Surrogate-model predictions

At the ML-estimated DFT-HSE06 level, Ca on Hf's site next to interstitial Co in monoclinic HfO2 in P21/c shows a binding energy of the complex (EF at the CBM, positive means attraction) of 0.07 eV. At the ML-predicted DFT-HSE06 level, a W_Al-Na_Al pair in α-Al₂O₃ (remark: shallow levels aren't counted) shows a trap level Et − Ev (-1/-2) of 6.1 eV. At the ML-predicted DFT-r2SCAN level, migration of the H_C–V_C pair in 4H-SiC in P6₃mc, No. 186 (singly positive) shows a migration barrier of 2.76 eV.